Crystal, Theory, Remark, Static relative permittivity
amorphous Ba-Ga-In-O (cation ratio Ba:Ga:In = 70:27:3), ML-r2SCAN, a learned potential made the glass, 16
non-crystalline Zr₀.₄₄Hf₀.₂₆Y₀.₂₁Ti₀.₀₉O₁.₈₉₅, ML-r2SCAN, a learned potential made the glass, 22
amorphous S30Sb70, ML-r2SCAN, a learned potential made the glass, 37
"non-crystalline HfBOxNy (Hf:B = 51:49, O:N = 88:12)", ML-r2SCAN, a learned potential made the glass, 12
non-crystalline Ta₀.₆Si₀.₂₆Zr₀.₁₄O₂.₃, ML-r2SCAN, a learned potential made the glass, 13
amorphous Sn46Al27Ni27 oxide, ML-r2SCAN, a learned potential made the glass, 13
amorphous Pd54Zr46 oxide, ML-r2SCAN, a learned potential made the glass, 19
non-crystalline In₀.₇Sn₀.₁₄Si₀.₁Hf₀.₀₆O₁.₆₅, ML-r2SCAN, a learned potential made the glass, 15
non-crystalline Ge₀.₄₉Si₀.₂₁Se₀.₃, ML-r2SCAN, a learned potential made the glass, 17
non-crystalline Ta₀.₇₆Ba₀.₁₆P₀.₀₈O₂.₂₆, ML-r2SCAN, a learned potential made the glass, 16
non-crystalline Y₀.₆₆Hf₀.₃₄O₁.₆₇, ML-r2SCAN, a learned potential made the glass, 19
amorphous Si66La27Al7 oxide, ML-r2SCAN, a learned potential made the glass, 9
amorphous Ga42Ge37W21 oxide, ML-r2SCAN, a learned potential made the glass, 8
non-crystalline W₀.₄₃Ta₀.₃Ge₀.₂₇O₂.₅₈, ML-r2SCAN, a learned potential made the glass, 11
non-crystalline Al₀.₆₈Si₀.₂₁Na₀.₁₁O₁.₄₉₅, ML-r2SCAN, a learned potential made the glass, 7.2
"a-Y–La–Ge (50 at.% Y, 30 at.% La and 20 at.% Ge)", ML-r2SCAN, a learned potential made the glass, 19
amorphous Sb28Si39Se33, ML-r2SCAN, a learned potential made the glass, 15
non-crystalline Nb₀.₅₆Ti₀.₄₄O₂.₂₈, ML-r2SCAN, a learned potential made the glass, 28
non-crystalline Si–S (10 at.% Si and 90 at.% S), ML-r2SCAN, a learned potential made the glass, 4.5
amorphous H62Zr15B15N8 at 2.820 g/cm³, ML-r2SCAN, a learned potential made the glass, 14
"non-crystalline ZrSiBOxNy (Zr:Si:B = 69:22:9, O:N = 67:33)", ML-r2SCAN, a learned potential made the glass, 20
"non-crystalline AlTaOxNy (Al:Ta = 86:14, O:N = 75:25)", ML-r2SCAN, a learned potential made the glass, 11
amorphous Hf83Ta12Al5 oxide, ML-r2SCAN, a learned potential made the glass, 19
amorphous Al64N36 at 2.591 g/cm³, ML-r2SCAN, a learned potential made the glass, 11
amorphous As62W29Zn9 oxide, ML-r2SCAN, a learned potential made the glass, 10
non-crystalline Hf₀.₇₅Ta₀.₁₇Zr₀.₀₈O₂.₀₈₅, ML-r2SCAN, a learned potential made the glass, 20
non-crystalline Y₀.₃₇Hf₀.₃₁Ti₀.₂Al₀.₁₂O₁.₇₅₅, ML-r2SCAN, a learned potential made the glass, 19
amorphous Zr37Ti36La27 oxide, ML-r2SCAN, a learned potential made the glass, 25
amorphous Fe80Hf12Zr8 oxide, ML-r2SCAN, a learned potential made the glass, 17
non-crystalline Si₀.₄₉B₀.₂₇La₀.₂₄O₁.₇₄₅, ML-r2SCAN, a learned potential made the glass, 8
amorphous Ti62La27Ni11 oxide, ML-r2SCAN, a learned potential made the glass, 26
amorphous Te52Al22W21Ti5 oxide, ML-r2SCAN, a learned potential made the glass, 15